Estimated by a model fitted to DFT

ML-HSE run on monoclinic HfO2 (P21/c), Ni on Hf's site next to W on Hf's site (remark: shallow levels aren't counted) finished: ε(0/-1) − E_v = 3.32 eV
surrogate HSE run on hexagonal GaN, Cl-for-N substitution next to a Fe-for-Ga substitution (remark: shallow levels aren't counted) finished: ε(+2/+1) − E_v = 1.22 eV
ML-predicted HSE run on rutile SnO2 (P42/mnm), Mo on Sn's site next to interstitial C (remark: shallow levels aren't counted) finished: ε(+4/+2) − E_v = 1.61 eV
estimated HSE run on zircon-type HfSiO4, In-for-Si substitution next to Si on the Hf site (remark: shallow levels aren't counted) finished: ε(+2/+1) − E_v = 0.27 eV